Sc5Ge4Se (Immm), (010) surface plane by ML-r2SCAN+rVV10 -> E_surf 0.98 J m⁻²
ZnY10O16 (C2/c), neutral missing O atom (V_O), O-rich regime by ML-r2SCAN meta-GGA -> defect formation enthalpy ΔHf 5.69 eV
film of ZrGe2 on SiGe(110) by ML-r2SCAN with HSE06 band edges (remark: this method failed a lab check) -> φBn 0.66 eV
Sr3Ca12La (P4/mmm) by ML-HSE06 hybrid DFT -> estimated band gap 0.00 eV
ErSc3(BO3)4 (R32) by ML-r2SCAN meta-GGA -> static dielectric constant 13.9
SrCu2S2 (P63/mmc) by an ML model of an optimally tuned hybrid with spin-orbit coupling -> estimated band gap 2.16 eV
amorphous Ga32S68 by an ML model of a learned potential -> mass density 2.93 g/cm^3
C11H8BrN3O (P-1), (010) surface plane, from the bulk band edges by ML-HSE06 hybrid DFT -> ionization energy 5.95 eV
Li3Mg2TaO6 (C2/m), (100) surface plane by ML-r2SCAN meta-GGA -> ionization energy 5.56 eV
Y2MgO4 (Cmce) by ML-r2SCAN+U -> me* 0.67 mₑ
CdGa4As4S (R3m), antisite As on the S sublattice (As_S) by ML-HSE06 hybrid DFT (remark: further charges may be stable) -> trap level Et − Ev (0/−) 0.06 eV
MnGa2As2O7 (R32) by ML-r2SCAN meta-GGA -> static dielectric constant 7.7
Ag2PtF6 (P42/mnm), (100) surface by ML-r2SCAN meta-GGA -> E_surf 0.32 J m⁻²
BaIn2Te2O2 (Cccm) by ML-r2SCAN meta-GGA -> estimated band gap 1.79 eV
Be4MnTe5 (I-4) by ML-r2SCAN+rVV10 and PBEsol+U -> static dielectric constant 9.3
Si(100)/ZnFe2O4(100) stack by ML-r2SCAN+rVV10 with HSE06 band edges -> Ev(Si) - Ev(ZnFe2O4) 1.60 eV
HoV9Sn2O28 (P2/m) by ML-r2SCAN meta-GGA -> bulk elastic modulus 38.7 GPa
Ti4Mn5Ag (P4/mmm) by ML-r2SCAN meta-GGA -> plasma frequency 3.81 eV
Ca6CoN5 (P63/mcm) by ML-r2SCAN and HSE06 -> ε_inf 5.13
BiN(11-20) (P63mc)/Sr3Ti2O7(001) stack by ML-r2SCAN+rVV10 with HSE06 band edges -> Ev(BiN) - Ev(Sr3Ti2O7) 1.93 eV
Tb2Pt2Cu (Immm), (101) surface plane by ML-r2SCAN meta-GGA -> vacuum work function 3.17 eV
Rh3Al7 (Im-3m), (110) surface plane by ML-r2SCAN meta-GGA -> vacuum work function 4.25 eV
La2Sr3Ge3 (Pmmm) by ML-r2SCAN meta-GGA -> plasma frequency 1.07 eV
SrRu2Hg2 (Fddd), (111) surface plane by ML-RPBE -> energy of hydrogen adsorption with the revised Perdew–Burke–Ernzerhof (RPBE) functional -0.50 eV